Estimates from a network trained on simulations for materials that may not exist (not calculations)

According to ML-r2SCAN meta-GGA, YSn11Al (C2/m) has a plasma energy of 4.27 eV.
At the ML-r2SCAN meta-GGA level, non-crystalline MgOxNy (N/(N+O) = 0.27) (remark: a learned potential made the glass) shows an estimated Eg (with band tails) of 2.07 eV.
According to ML-r²SCAN+rVV10, TiAl(101) bonded to SrO(001) (remark: this method failed a lab check) has a work of separation of 1.08 J/m2.
According to ML-r2SCAN meta-GGA, Zn16Cu3Pt2Au4 (R-3m) has an estimated electronic band gap of 0.00 eV.
At the ML-HSE06 hybrid DFT level, Sr_Ag in silver aluminum sulfide (AgAlS2) (I-42d) (remark: further charges may be stable) shows a (0/+) thermodynamic transition level above the valence band edge of 3.15 eV.
At the ML-r²SCAN+rVV10 level, FeSe2(101)/Si2N2O(100) (remark: this method failed a lab check) shows a work of separation of 1.75 J/m2.
At the ML-r2SCAN meta-GGA level, Tc in Cu at 450 K shows a grain-boundary segregation free energy ΔG_seg of -0.30 eV.
At the ML-r²SCAN+rVV10 level, amorphous Pb67Ge33 oxide (remark: a learned potential made the glass) shows a density of 7.21 g/cm3.
At the ML-r2SCAN meta-GGA level, V_Nd^× in NdYMgSiO6 (P21) (Nd-rich growth conditions) shows an energy of formation of 13.37 eV.
At the ML-r2SCAN meta-GGA level, Ca4Co3NiC4 (P42/nnm) shows a plasma energy of 1.98 eV.
At the ML-r²SCAN+rVV10 with HSE06 band edges level, I-42d CuAlS2(110) on R-3m CsLaO2(10-14), fit 3 shows a valence band offset ΔEv (positive if lower in the substrate) of 0.17 eV.
According to ML-HSE06 hybrid DFT, Ca2Zr3CrO5 (I4/mmm) has an estimated electronic band gap of 0.00 eV.